Output of a DFT surrogate for possibly hypothetical materials.

formula; method; interface energy per unit area [J/m2]
ZrIr2/GaAs (110) stack; ML-r2SCAN; 0.8
VAu2/ZnO (000-1) stack; ML-r2SCAN; 0.1
CuZn/ZnO (000-1) stack; ML-r2SCAN; 1.1
LaB6 on Si(001); ML-r2SCAN; 1.6
Pd2As on AlSb(001); ML-r2SCAN; -0.1
PdCu3 on AlSb(110); ML-r2SCAN; 0.2
CoSi/CdSe (10-10) stack; ML-r2SCAN; 1.9
ReO3 on Ge(110); ML-r2SCAN; -0.8
ScRe2/CdSe (10-10) stack; ML-r2SCAN; 0.1
V2C/ZnSe (001) stack; ML-r2SCAN; 1.4
Pd5In3/CdTe (001) stack; ML-r2SCAN; 0.7
V2C/Si (111) stack, with interfacial In; ML-r2SCAN; 1.3
RhTe on AlGaSb2(001); ML-r2SCAN; 0.1
ScCu2Ga/GaN (000-1) stack; ML-r2SCAN; 0.0
Au2Ga/ZnO (10-10) stack; ML-r2SCAN; 0.4
Hf2Ga3/SiGe (110) stack; ML-r2SCAN; 0.8
Ta2AlC/AlAs (001) stack; ML-r2SCAN; 1.1
W2B on InAlAs2(001); ML-r2SCAN; 2.0
ZrIr2/BeTe (110) stack; ML-r2SCAN; 0.9
OsO2 on AlGaAs2(110); ML-r2SCAN; -3.7
LaTe on Si(001); ML-r2SCAN; 0.7
VIr3 on 3C-SiC(001); ML-r2SCAN; 1.7
Lu5Si3/β-Ga2O3 (-201) stack; ML-r2SCAN; -5.1
BeCu on ZnO(000-1); ML-r2SCAN; -2.6